In0.7Ga0.3P sample notes — ML-estimated band gap should be 1.49 eV.
Pd4.2S5PCu1.8Cl sample notes — ML-estimated band gap should be 1.33 eV.
In3P2As (#216) sample notes — ML-estimated band gap should be 1.32 eV.
BiTlO3 (#161) sample notes — ML-estimated band gap should be 2.21 eV.
NdBiW2Se9 sample notes — ML-estimated band gap should be 0.74 eV.
Tl2Cd3Se4 sample notes — ML-estimated band gap should be 0.92 eV.
Al2O2(CN2) sample notes — ML-estimated band gap should be 5.77 eV.
Cu0.4Ag0.1GePb1.75S4 sample notes — ML-estimated band gap should be 1.71 eV.
Hg3NO3 sample notes — ML-estimated band gap should be 2.44 eV.
ScSeGaO2 sample notes — ML-estimated band gap should be 2.34 eV.
LiCdSiO3Cl (#187) sample notes — ML-estimated band gap should be 4.93 eV.
Al2O5Zn2 sample notes — ML-estimated band gap should be 5.43 eV.